Rough figures, taken from calculations and perturbed at random.

Approximate hybrid DFT (HSE06) binding energy (neutral pair from neutral constituents, positive = bound) for a Hf–F defect pair ($\mathrm{Hf_{In}}$–$\mathrm{F_{i}}$) in bixbyite In$_{2}$O$_{3}$ (remark: Hf_In–F_i can rearrange into a lower defect; F_i can rearrange into a lower defect): about 2.7 eV.
Question: For a Ca–O defect pair ($\mathrm{Ca_{Al}}$–$\mathrm{O_{N}}$) in AlN, what is the binding energy (neutral pair from neutral constituents, positive = bound) in approximate hybrid DFT (HSE06)? Answer: 5.73 eV.
Our approximate hybrid DFT (HSE06) estimate of the charge-state transition level (−2/−3) referenced to the VBM for Sr on Hf's site next to Ti on Hf's site in HfZrO4 (Pc, an ordered alloy) is about 4.4 eV.
[approximate DFT (r2SCAN)] The charge-state transition level (−1/−2) referenced to the VBM for Mg on Ga's site next to a vacancy of Ga in beta-Ga2O3 (C2/m) (remark: Mg_Ga–v_Ga(-1) has rearranged away from the named sites; Mg_Ga–v_Ga can rearrange into a lower defect) is 0.47 eV.
In the case of a cubic Si(100)/tetragonal InGaAs$_{2}$(001) [zincblende (100)] heterostructure, the valence band offset ΔE$_{v}$ (positive if lower in InGaAs$_{2}$) from approximate r2SCAN+rVV10 with HSE06 band edges is about -0.04 eV.
Checked the approximate hybrid DFT (HSE06) charge-state transition level (−1/−2) referenced to the VBM for an Ag–vacancy defect pair ($\mathrm{Ag_{Cd}}$–$\mathrm{V_{Cd}}$) in CdTe (remark: Ag_Cd–v_Cd can rearrange into a lower defect) and got 1.10 eV.
The approximate r2SCAN+rVV10 result for the ideal work of separation (unrelaxed) of single-layer SnSe$_{2}$ contacted by Ta$_{2}$Se is about 0.2 J/m2.
For an Al–C defect pair ($\mathrm{Al_{B}}$–$\mathrm{C_{B}}$) in h-BN (#194), the binding energy (($\mathrm{Al_{B}}$-$\mathrm{C_{B}}$) (q = +1) from $\mathrm{Al_{B}}$ (q = 0) + $\mathrm{C_{B}}$ (q = +1), positive = bound) at the approximate hybrid DFT (HSE06) level of theory is about 0.86 eV.
For a system consisting of the Si$_{0.5}$Ge$_{0.5}$/Si(110) heterojunction with Br incorporated interstitially at the interface (incorporated dose: 1.19x10^14 at/cm2) (remark: another sort of site lies lower; the alloy is an ordered stand-in), the approximate DFT (r2SCAN) E$_{seg}$ (from bulk Si) is about -0.19 eV.
Modelling the Si/Si$_{0.75}$Ge$_{0.25}$(001) heterostructure with In replacing an interfacial Ge or Si atom (incorporated dose: 1.66x10^14 at/cm2) (remark: the alloy is an ordered stand-in) with approximate DFT (r2SCAN), one finds that the E(solute in Si) − E(solute in Si$_{0.75}$Ge$_{0.25}$) is 0.18 eV.
If approximate HSE06 + SOC is used for the B-doped a-Ti$_{0.50}$Si$_{0.50}$/Si contact (sample 10, dopant on Si site 2 in plane 5, with 4 Si neighbors), the resulting change in electron Schottky barrier height is 1.2 eV.
Using approximate DFT (r2SCAN), we find that the activation energy of diffusion for diffusion of the $\mathrm{Zn_{Ir}}$-$\mathrm{V_{Ir}}$ complex in Ir is about 4.05 eV.
In approximate DFT (r2SCAN), the binding energy (($\mathrm{Mg_{Si}}$-$\mathrm{Mg_{Si}}$) (q = -2) from $\mathrm{Mg_{Si}}$ (q = -1) + $\mathrm{Mg_{Si}}$ (q = -1), positive = bound) associated with a Mg–Mg defect pair ($\mathrm{Mg_{Si}}$–$\mathrm{Mg_{Si}}$) in β-Si$_{3}$N$_{4}$ is about -0.19 eV.
The approximate hybrid DFT (HSE06) value of the metastable charge-state transition level (+2/+1) under the CBM for a Ge–N defect pair ($\mathrm{Ge_{La}}$–$\mathrm{N_{O}}$) in A-La$_{2}$O$_{3}$ is about 3.1 eV.
As for Cd incorporated on Al or Ga sites at the AlAs/GaAs(001) heterojunction interface (incorporated dose: 1.56x10^14 at/cm2), the interfacial segregation energy relative to bulk AlAs with approximate DFT (r2SCAN) comes out at -0.10 eV.
The approximate hybrid DFT (HSE06) result for the charge-state transition level (−1/−2) referenced to the VBM of a N–vacancy defect pair ($\mathrm{N_{O}}$–$\mathrm{V_{O}}$) in hexagonal La$_{2}$O$_{3}$ (remark: a level of N_O–v_O may be missing) is 5.2 eV.
The E$_{seg}$ (from bulk Ge) obtained with approximate DFT (r2SCAN) for the GaAs/Ge(110) heterojunction with Li incorporated interstitially at the interface (incorporated dose: 1.46x10^14 at/cm2) is about -0.01 eV.
